Estimates only: a machine-learned model predicted what each named method would give, and no value below is a calculation or measurement. Some random noise has been added.

With the ML-predicted r2SCAN functional, the relaxed work of separation for the ruthenium(0001)/B-terminated zirconium diboride (0001) (aluminium diboride structure) boundary decorated with 6.4 atoms of P per square nanometre (remark: not checked against measurements) works out to 1.9 J m-2.
The ML-predicted HSE06 number for the binding energy (positive if they attract) (between neutral defects) of a Sb atom occupying an O lattice site complexed with a Si atom occupying an O lattice site in bixbyite In₂O₃ is 0.04 eV.
According to ML-predicted r²SCAN+rVV10, the relaxed work of separation (cost per unit area of detaching the film, with the impurity on the more favourable face) for an overlayer of niobium(110) on hafnium disilicide (111) (C49 structure) with 3.5 atoms of F per square nanometre at the buried interface (remark: this method has passed no lab check, and failed one on pairs that react) equals 2.7 J m-2.
This section concerns an interface holding 6.5e14 F atoms per square centimetre between ruthenium(0001) and hafnium oxide (001) (tetragonal zirconia structure) (remark: this method failed a lab check: a work of adhesion's change between two substrates), whose relaxed film-substrate work of separation in ML-predicted r²SCAN+rVV10 is 2.6 J m-2.
In this work, the complex binding energy (neutral defects, positive = bound) for Cr at the Ti position neighboring the O vacancy in rutile TiO2 at the ML-predicted HSE06 level is about 2.4 eV.
At the ML-predicted r²SCAN+rVV10 level, the relaxed work of separation (cost per unit area of detaching the film, with the impurity on the more favourable face) for the interface between CuPd(110) and ruthenium dioxide (100) (rutile structure) containing a sheet density of 6.2e14 C atoms per cm² (remark: this method has passed no lab check, and failed one on pairs that react) is 1.7 J m-2.
For the interface between tungsten(110) and tantalum nitride (10-10) (tungsten carbide structure) containing Cl at 0.17 monolayer coverage (remark: this method has passed no lab check, and failed one on pairs that react), we find the ML-predicted r²SCAN+rVV10 separation energy per unit area (after relaxation, impurity kept on the side that minimizes the energy) to be about 0.3 J m-2.
Evaluating the work of separation after relaxation for nickel(001) on lithium fluoride (110) (rock salt structure) with Cl at an areal density of 5.2 nm^-2 where the two meet (remark: this method failed a lab check: a work of adhesion's change between two substrates) with ML-predicted r²SCAN+rVV10 gives 0.32 J m-2.
[ML-predicted HSE06] The binding energy E_b (neutral pair from neutral constituents, energy cost of separating the pair) for the Cr-Nb pair (Cr_{Si}–Nb_{Ge}) in zinc-blende Si0.5Ge0.5 (an ordered alloy) is 2.9 eV.
Q: What is the ML-predicted r²SCAN+rVV10 film-substrate work of separation (including relaxation, with the impurity remaining on the surface where it is more stable) for an overlayer of silver(001) on tin dioxide (110) (rutile structure) with F at a dose of 9.3e14 cm^-2 at the buried interface (remark: this method failed a lab check: a work of adhesion's change between two substrates)? A: 2.00 J m-2.
The value we adopt for the ML-predicted r2SCAN work of separation after relaxation of tin(100) bonded to MoSi-terminated trimolybdenum silicide (001) (A15 structure) with S at an areal density of 8.4 nm^-2 in between (remark: not checked against measurements) is 0.1 J m-2.
Entry for the antimony(0001)/titanium monosilicide (210) (FeB structure) junction incorporating C at a dose of 4.8e14 cm^-2 (remark: this method has passed no lab check, and failed one on pairs that react): ML-predicted r²SCAN+rVV10 relaxed separation work (lower of the values for leaving the impurity on the film or on the substrate) = about 0.8 J m-2.
Applied to an interface between LaRh2 and SiGe(001) containing interstitial Ta (remark: an idealized interface), ML-predicted r2SCAN gives the energy of segregation (dopant at the optimal interface site minus dopant in the semiconductor) as -2.0 eV.
